Machine-learning estimates, not calculations

monoclinic LaTaO4(100)/orthorhombic LaRhO3(001) by ML-r²SCAN+rVV10 → work of separation per unit area 1.6 J m⁻²
P42/mnm IrO2(110) on Im-3m K(110) by ML-r²SCAN+rVV10 → work of separation per unit area 1.9 J m⁻²
tetragonal Zr2Ni(211)/cubic Ca(100) by ML-r²SCAN+rVV10 → work of separation per unit area 1.9 J m⁻²
trigonal La2O3(0001)/cubic K2PtCl6(111) by ML-r²SCAN+rVV10 → work of separation per unit area 0.8 J m⁻²
cubic ThTe(111)/tetragonal TiAl(110) by ML-r²SCAN+rVV10 → work of separation per unit area 2 J m⁻²
cubic Pt(111)/tetragonal Bi2OS2(001) by ML-r²SCAN+rVV10 (remark: this method failed a lab check: work of separation) → work of separation per unit area 1.4 J m⁻²
cubic LiGa(111)/rhombohedral Ba3P2O8(0001) by ML-r²SCAN+rVV10 (remark: this method failed a lab check: work of separation) → work of separation per unit area 0.6 J m⁻²
I4/mmm In(101) on Pm-3m Ti3InN(110) by ML-r²SCAN+rVV10 → work of separation per unit area 2.8 J m⁻²
Ba(110) on Sr-ended SrSnO3(010) (orthorhombic perovskite structure) by ML-r²SCAN+rVV10 (remark: this method failed a lab check: a work of adhesion's change between two substrates) → interface separation energy 1.1 J m⁻²
trigonal PdTe2(0001)/orthorhombic Sr3SiO(100) by ML-r²SCAN+rVV10 (remark: this method failed a lab check: work of separation) → work of separation per unit area 1.4 J m⁻²
R-3m Bi(01-12) on R-3m Sr3P2O8(0001) by ML-r²SCAN+rVV10 (remark: this method failed a lab check: work of separation) → work of separation per unit area 0.3 J m⁻²
orthorhombic PtSi(100)/hexagonal PbI2(0001) [4H polytype] by ML-r²SCAN+rVV10 (remark: this method failed a lab check: work of separation) → work of separation per unit area 0.3 J m⁻²
tetragonal WB(001)/cubic BeSe(100) by ML-r²SCAN+rVV10 (remark: this method failed a lab check: work of separation) → work of separation per unit area 1.3 J m⁻²
tetragonal Pd4S(100)/rhombohedral Al4C3(0001) by ML-r²SCAN+rVV10 (remark: this method failed a lab check: work of separation) → work of separation per unit area 2.4 J m⁻²
cubic ErMg(111)/cubic TaN(100) by ML-r²SCAN+rVV10 → work of separation per unit area 2.6 J m⁻²
orthorhombic BaPbO3(121)/tetragonal SrHBr(001) by ML-r²SCAN+rVV10 → work of separation per unit area 0.5 J m⁻²
cubic HoTl(110)/cubic Lu2O3(110) by ML-r²SCAN+rVV10 (remark: this method failed a lab check: work of separation) → work of separation per unit area 2 J m⁻²
cubic Pd(111)/rhombohedral RbTbSe2(10-14) by ML-r²SCAN+rVV10 (remark: this method failed a lab check: work of separation) → work of separation per unit area 1.4 J m⁻²
tetragonal FePt(101)/hexagonal LaCu2(10-11) by ML-r²SCAN+rVV10 → work of separation per unit area 3 J m⁻²
P63/mmc Ti3AlC2(0001) on P-3m1 ZrS2(0001) by ML-r²SCAN+rVV10 (remark: this method failed a lab check: work of separation) → work of separation per unit area 2.7 J m⁻²
hexagonal LaGa2(0001)/cubic K2SiF6(111) by ML-r²SCAN+rVV10 (remark: this method failed a lab check: work of separation) → work of separation per unit area 0.3 J m⁻²
orthorhombic Ta5B6(111)/cubic ThTe(110) by ML-r²SCAN+rVV10 → work of separation per unit area 2.7 J m⁻²
P63/mmc Zr(10-11) on C2/m TiO(20-1) by ML-r²SCAN+rVV10 → work of separation per unit area 2.7 J m⁻²
tetragonal TiAl3(101)/cubic TiIr3(100) by ML-r²SCAN+rVV10 → work of separation per unit area 5.3 J m⁻²